Estimated by a model fitted to DFT

Task: estimate the estimated r²SCAN+rVV10 result for I4/mcm Ta2Si(101) on Pm-3m NbIr3(100).
Answer: work of separation 5.39 J/m²